Output of a DFT surrogate for real and hypothetical materials (not simulated directly):

Calculations on amorphous Sb34S49Se17 with an ML model of a learned potential yield a mass per unit volume of 4.3 g/cm^3.